# A fitted model's guesses (not simulated directly)

ML-r2SCAN+rVV10 gives amorphous hafnium tantalum silicon aluminum oxide (Ta/(Hf+Ta+Si+Al) = 0.25, Si/(Hf+Ta+Si+Al) = 0.19, Al/(Hf+Ta+Si+Al) = 0.15) (remark: a learned potential made the glass) a ΔE$_{form}$ of -3.3 eV atom⁻¹.
ML-r2SCAN gives a-ZrSi (atomic ratio Zr:Si = 10:90) (remark: a learned potential made the glass) a ΔE$_{form}$ of 0.2 eV atom⁻¹.
ML-r2SCAN+rVV10 predicts that amorphous hafnium strontium silicon aluminum oxide (Sr/(Hf+Sr+Si+Al) = 0.26, Si/(Hf+Sr+Si+Al) = 0.1, Al/(Hf+Sr+Si+Al) = 0.04) (remark: a learned potential made the glass) has a ΔE$_{form}$ of -3.6 eV atom⁻¹.
ML-r2SCAN+rVV10 gives amorphous silicon sodium oxide (Si$_{0.77}$Na$_{0.23}$O$_{1.655}$) (remark: a learned potential made the glass) a ΔE$_{form}$ of -2.9 eV atom⁻¹.